Machine-learning estimates, not calculations

cubic TiW(100) [bcc (100)]/cubic Ac(100) junction by ML-estimated r2SCAN+rVV10 => work of separation 2.05 J/m^2